Estimates, from a fitted model

For each compound: ML-estimated thermal conductivity [W/(cm K)]; ML-estimated bulk modulus [GPa]; ML-estimated melting point [kelvins]; ML-estimated Debye temperature [K]
Na3Sn2As3Se8: 0.0075 22 730 177
Ag3NbS2.5Se1.5: 0.0076 27 1100 178
NiSn3As4: 0.17 73 820 253
Gd2CsAg3O5: 0.016 80 1500 233
CdSiN2Tb0.02O0.018S0.012: 0.10 180 1900 528
PdF: 0.31 90 1000 249
LaNdVI7: 0.0050 19 930 125
RbGaTe2: 0.012 18 1000 146
BaSnAs2: 0.017 43 1200 212
NdMgAs: 0.025 64 1800 325
Ca6As7Rh16: 0.15 140 1700 297
Be5CaSb4 (P-3m1): 0.064 60 1400 317
Pb0.11Sn0.89S: 0.0074 35 980 216
Na2Pr5Ge20B2C5: 0.073 80 1200 310
Mn2GeS3: 0.018 52 1200 312
Ba0.33Sr0.67SnF4: 0.009 33 860 254